Predictions of a model fitted to DFT for materials that may not exist (not simulated directly)

formula, symmetry, case, functional, remark, result
Sn, I41/amd, dilute Mn solute, ML-r²SCAN, -, heat of solution from its element 0.54 eV
ZrO2 with an Au3Ag overlayer, -, -, ML-r²SCAN, a learned potential made the glass, unrelaxed work of separation 0.57 J/m²